Estimated by a model fitted to DFT

Crystal; Functional; Remark; Ideal work of separation [J m⁻²]
tetragonal Cr₅B₃ (112) with a cubic La (111) overlayer; estimated r2SCAN+rVV10; -; 3.56
Fd-3m Lu2Ti2O7(100) on Fm-3m SrO(100); estimated r2SCAN+rVV10; -; 1.4
cubic Tl₂PtCl₆ (111) with a hexagonal Zn (0001) overlayer; estimated r2SCAN+rVV10; this method failed a lab check: work of separation; 0.61
hexagonal Co (101̄0) with a cubic Co₂MnGa (100) overlayer; estimated r2SCAN+rVV10; -; 4.82
Fm-3m Pd(100) on Immm RbO(011); estimated r2SCAN+rVV10; this method failed a lab check: work of separation; 0.59
hexagonal Ta₂AlC (0001) with a hexagonal WN (101̄2) overlayer; estimated r2SCAN+rVV10; -; 6.03
cubic BAs (111)B with a rhombohedral InSe (0001) overlayer; estimated r2SCAN+rVV10; -; 0.27
cubic LiBr (110) with a cubic FeCo (110) overlayer; estimated r2SCAN+rVV10; this method failed a lab check: work of separation; 0.64